Estimates, from a fitted model

Columns: ML-estimated static dielectric constant; ML-estimated volume modulus [GPa]; ML-estimated optical dielectric constant; ML-estimated melting point [kelvin]; ML-estimated thermal conductivity κ [W/(m K)]
Sr2SiSb2Se3O4 17.4 44 5.4 1196 1.06
CaNaS4V 11.3 33 5.2 1071 1.44
Lu0.4Sm0.6VO4 11.4 130 4.00 1993 6.3
LaNbMoO6 31.9 130 5.3 1807 2.72
Ba3CuO11Si2W 10.4 90 3.21 1765 2.32
CuTa2O6 (space group Pbcn) 24.5 170 4.88 1979 3.72
Ba2InNbMo0.0188W0.0012O6.06 30.8 150 4.57 2271 3.78
BiCaLaO4 34.4 71 4.79 1681 1.41
H4Pb3C6Br6O8 10.7 18 3.85 577 0.97
K3Nb5Ge2O18 31.3 90 3.91 1471 1.46
BaGdGaS4 13.1 46 5.5 1609 1.14
Hf0.61Zr0.39SiO4 (space group I41/amd) 11.1 240 3.68 2221 10.4
BiKMoO8W (space group I4_1/a, #88) 20.2 61 4.58 1174 1.44
BeBiGeHO5 15.9 90 3.90 1192 2.07
As3H12Na3Ni4O19 7.0 55 2.76 904 1.97
DyO6PSn 11.1 140 3.21 1885 4.65
F12GaK5Ni2 6.2 50 1.97 1186 2.03
CdO3Ru 21.0 200 9.9 1544 4.20
HI0.99Br0.01 4.74 6.5 3.54 242 1.84
HfMgO8Ta2 22.0 190 4.35 2113 2.74
Bi2S2Se5W2 28.8 44 13.3 1044 1.14
SnSi3Tl2O9 9.8 90 3.23 1368 1.94
Dy2Hf2O28W7 12.5 90 3.84 1624 2.12
BDy3MoO9 14.8 130 4.03 1743 1.85
ScNbBr8 6.4 11 4.23 605 0.77
Ba4AlSbO8 17.0 100 3.74 1814 1.36
Hf2La2O9Si 17.1 150 3.87 2181 2.09
Mo0.85W0.15Se2 13.6 47 13.4 1494 24.6
LaNbO6Sr2 32.7 130 4.28 2433 1.70
Y0.48Lu0.52MnO3 17.7 160 5.1 2103 3.07
CsHfNS (space group Pbcm, #57) 15.0 49 4.86 1610 2.21
Pr2TiNiN6 29.2 150 10.0 1701 3.96